Properties predicted by machine learning for known or invented materials:

Formula  Symmetry  Case  Theory  Remark  Formation energy with Fermi level in mid gap [eV]
GaHfSe₃  R3̄  Se_Ga, at the allowed chemical potentials that minimize its formation energy  ML-r²SCAN with HSE06 band edges  further charges may be stable  1.49